These calculated values have been blurred a little, so none is exact.

The approximate PBE0 transition level above valence band (+2/+1) for the v_O defect in hexagonal lanthana (No. 164) is 4.3 eV.
This section concerns a nearest-neighbor Cl_O–Fe_Ga pair in monoclinic gallium(III) oxide, whose transition level above valence band (+1/0) in approximate PBE0 is 2.88 eV.
[approximate DFT-r2SCAN] The transition level above valence band (-3/-4) for a nearest-neighbor F_O–Ti_Hf pair in hafnium orthosilicate (No. 141) (remark: some electrons of F_O–Ti_Hf(-4) may be the host's own) is 6.42 eV.
Our approximate DFT-HSE06 estimate of the transition level above valence band (+1/0) for P on Si's site next to P on Si's site in diamond cubic Si (Fd-3m) is 0.6 eV.
